Machine-learning estimates, not calculations

With ML-estimated r2SCAN+rVV10, we obtain for As (0001) (R3̄m) grown on YNbO₄ (221̄) (C2/c) (remark: this method failed a lab check: work of separation) a work of separation (WoS) of 0.4 J m⁻². With ML-estimated r2SCAN+rVV10, we obtain for NbIr₃ (100) (Pm3̄m) grown on Cu₆Sn₅ (001) (C2/c) a work of separation (WoS) of 3.9 J m⁻². Calculations on NbIr (101) (P4/mmm) grown on NbAs (001) (I4₁md) with ML-estimated r2SCAN+rVV10 yield a work of separation (WoS) of 4.6 J m⁻². Calculations on I4/mcm Co2B(110) on P4/mmm CoPt(101) with ML-estimated r2SCAN+rVV10 yield a work of separation (WoS) of 3.8 J m⁻². Calculations on Cmcm CaAg(001) on Pnma PbBi2S4(001) with ML-estimated r2SCAN+rVV10 (remark: this method failed a lab check: work of separation) yield a work of separation (WoS) of 2 J m⁻². Calculations on Cmcm Fe3Al2Si4(001) on P63/mmc MoS2(0001) with ML-estimated r2SCAN+rVV10 (remark: this method failed a lab check: work of separation) yield a work of separation (WoS) of 1.2 J m⁻². Calculations on the Ce (001)/scheelite-type SrMoO₄ (112) interface with ML-estimated r2SCAN+rVV10 (remark: this method failed a lab check: a work of adhesion's change between two substrates) yield an interfacial cleavage energy of 2.1 J m⁻². With ML-estimated r2SCAN+rVV10, we obtain for PtSn (101̄0) (P6₃/mmc) grown on Si (100) (Fd3̄m) (remark: this method failed a lab check: work of separation) a work of separation (WoS) of 1.9 J m⁻². With ML-estimated r2SCAN+rVV10, we obtain for Ti₂GaN (0001) (P6₃/mmc) grown on CuAl (101̄) (C2/m) a work of separation (WoS) of 3.7 J m⁻². With ML-estimated r2SCAN+rVV10, we obtain for Pm-3n Mo3Ga(100) on Fm-3m La(111) a work of separation (WoS) of 3.2 J m⁻². With ML-estimated r2SCAN+rVV10, we obtain for Mo(110) on C-ended Ti3AlC(001) (antiperovskite structure) (remark: this method has passed no lab check, and failed one on pairs that react) an interfacial cleavage energy of 4.4 J m⁻². Calculations on P-3m1 La2O2Se(0001) on P42/ncm AuBr(001) with ML-estimated r2SCAN+rVV10 yield a work of separation (WoS) of 0.3 J m⁻². Calculations on MnPd (001) (P4/mmm) grown on Pt₂Te₃ (0001) (R3̄m) with ML-estimated r2SCAN+rVV10 yield a work of separation (WoS) of 1.7 J m⁻². With ML-estimated r2SCAN+rVV10, we obtain for I4/mmm ZrH2(112) on R-3m Bi(01-12) a work of separation (WoS) of 1.6 J m⁻². Calculations on BeTe (110) (F4̄3m) grown on Li₂Te (110) (Fm3̄m) with ML-estimated r2SCAN+rVV10 yield a work of separation (WoS) of 0.2 J m⁻². Calculations on ZrTe (101̄1) (P6̄m2) grown on TaN (112̄0) (P6̄m2) with ML-estimated r2SCAN+rVV10 yield a work of separation (WoS) of 3.8 J m⁻².